Machine-learning estimates, not calculations

compound  symmetry  case  theory  remark  result
Al2O3 (aluminium oxide)  C2/m  V_Al-mediated Na_Al diffusion, θ-phase, 5- charge state  ML-predicted r2SCAN meta-GGA  -  migration barrier 2.69 eV
quartz (silicon dioxide)  P3_221  nearest-neighbor K_i–Se_O pair  estimated HSE06 hybrid DFT  -  association energy for Se_O^{0} + K_i^{1+} → (Se_O-K_i)^{1+} (energy cost of separating the pair) 0.11 eV
wurtzite AlN  P63mc  Mn on Al's site next to Si on N's site  ML-estimated HSE06 hybrid DFT  -  association energy for neutral pair from neutral constituents (energy cost of separating the pair) 1.73 eV
zinc-blende GaP  F-43m  Mo on Ga's site next to interstitial N  ML-HSE06 hybrid DFT  shallow levels aren't counted  charge-state transition level (1-/2-) referenced to the VBM 2.16 eV
4H-SiC  P63mc  La on Si's site next to Ti on Si's site  surrogate HSE06 hybrid DFT  -  association energy for La_Si^{1+} + Ti_Si^{0} → (La_Si-Ti_Si)^{1+} (energy cost of separating the pair) 0.27 eV
2H-tungsten(IV) selenide  -  nearest-neighbor Ga_W–Cl_Se pair  ML-estimated HSE06 hybrid DFT  -  association energy for Cl_Se^{1+} + Ga_W^{2-} → (Cl_Se-Ga_W)^{1-} (energy cost of separating the pair) 1.49 eV
ZrO2  P21/c  Mo migration by the interstitial mechanism, monoclinic, charge 0  ML-r2SCAN meta-GGA  -  migration barrier 2.57 eV
beta-trisilicon tetranitride  P6_3/m  nearest-neighbor Se_N–Ba_Si pair  estimated HSE06 hybrid DFT  shallow levels aren't counted  charge-state transition level (2+/1+) referenced to the VBM 0.18 eV
GaN (gallium(III) nitride)  -  nearest-neighbor Nb_Ga–C_Ga pair  surrogate HSE06 hybrid DFT  -  association energy for C_Ga^{1+} + Nb_Ga^{0} + e⁻ → (C_Ga-Nb_Ga)^{0} (energy cost of separating the pair) 1.01 eV
LiTaO3  R3c  Te migration by the interstitial mechanism, rhombohedral, charge -2  ML-predicted HSE06 hybrid DFT  -  migration barrier 1.36 eV
zinc-blende InP  F-43m  interstitial Be next to interstitial Li  surrogate HSE06 hybrid DFT  -  association energy for Be_i^{2+} + Li_i^{1+} → (Be_i-Li_i)^{3+} (energy cost of separating the pair) -0.58 eV
CdTe (cadmium(II) telluride)  -  nearest-neighbor Ti_Cd–Si_Cd pair  ML-predicted HSE06 hybrid DFT  shallow levels aren't counted  charge-state transition level (2+/0) referenced to the VBM 1.33 eV
cubic Sc2O3  Ia-3  B on Sc's site next to Y on Sc's site  estimated HSE06 hybrid DFT  -  association energy for B_Sc^{1+} + Y_Sc^{0} → (B_Sc-Y_Sc)^{1+} (energy cost of separating the pair) 0.47 eV
diamond (carbon)  -  nearest-neighbor Ti_C–N_C pair  ML-estimated HSE06 hybrid DFT  shallow levels aren't counted  charge-state transition level (1+/0) referenced to the VBM 3.15 eV
alpha-quartz GeO2  P3121  Mg on Ge's site next to Sb on Ge's site  ML-predicted HSE06 hybrid DFT  -  association energy for Fermi level at the conduction band minimum (energy cost of separating the pair) 0.85 eV
molybdenite (molybdenum(IV) sulfide)  P6_3/mmc  nearest-neighbor Y_Mo–Ni_Mo pair  estimated HSE06 hybrid DFT  shallow levels aren't counted  charge-state transition level (2-/3-) referenced to the VBM 1.2 eV